Properties predicted by machine learning (not calculations)

Calculations on Sb$_{2}$AsSe$_{2}$ in #12 (for T = 300 K) with ML-r²SCAN+rVV10 yield a median group velocity of heat-carrying phonons of 1.62 km/s.
Calculations on Ho(OH)$_{2}$F in #11 (for T = 300 K) with ML-r²SCAN+rVV10 yield a median group velocity of heat-carrying phonons of 2.57 km/s.
With ML-r2SCAN, we obtain for Al$_{3}$AsO$_{3}$ in #12 (for T = 300 K) a median group velocity of heat-carrying phonons of 3.90 km/s.
With ML-r2SCAN, we obtain for Tb$_{2}$HoInO$_{6}$ in #8 (for T = 300 K) a median group velocity of heat-carrying phonons of 2.60 km/s.